Properties predicted by machine learning for materials that may not exist

We ran ML-r²SCAN+rVV10 on B-ended Ta2B(001) with a Zn(0001) overlayer (remark: this method failed a lab check) and found that its W_sep is 2.46 J/m2.
We ran ML-r²SCAN+rVV10 on RuB2(210) with an Al(111) overlayer (remark: this method failed a lab check) and found that its W_sep is 2.77 J/m2.